{"compound": "LaSc3O6", "space_group": "Ia-3, no. 206", "system": "vacancy-mediated oxygen self-diffusion, ion charge: -2, path: the easiest", "method": "ML-HSE06 on a learned potential's paths", "activation energy for migration [eV]": 0.59}